a-B35Co24Ni41 by ML-DFT-r2SCAN (remark: a learned potential made the glass) → formation energy -0.10 eV/atom
melt-quenched amorphous Hf0.78Al0.16La0.06O1.89 by ML-r²SCAN+rVV10 (remark: a learned potential made the glass) → formation energy -3.67 eV/atom
a-B11Co73Fe16 by ML-DFT-r2SCAN (remark: a learned potential made the glass) → formation energy 0.06 eV/atom
amorphous Sn64In36 oxide by ML-r²SCAN+rVV10 (remark: a learned potential made the glass) → formation energy -1.76 eV/atom
melt-quenched amorphous La0.8Sn0.2O1.6 by ML-r²SCAN+rVV10 (remark: a learned potential made the glass) → formation energy -3.29 eV/atom
melt-quenched amorphous Al0.39B0.35Si0.17Ba0.09OxNy (N/(N+O) = 0.55) by ML-r²SCAN+rVV10 (remark: a learned potential made the glass) → formation energy -1.93 eV/atom
melt-quenched amorphous S51Si11Te38 by ML-r²SCAN+rVV10 (remark: a learned potential made the glass) → formation energy -0.17 eV/atom
amorphous Fe48Co29Zr15Si8 by ML-DFT-r2SCAN (remark: a learned potential made the glass) → formation energy -0.06 eV/atom